Surrogate-model predictions

compound	case	functional	fixed-charge binding energy for Bi_Si(+1) + Be_i(0) → Bi_Si–Be_i(+1) [eV]
diamond cubic Si	Be_i interstitial beside substitutional Bi on the Si sublattice	ML-HSE06	0.5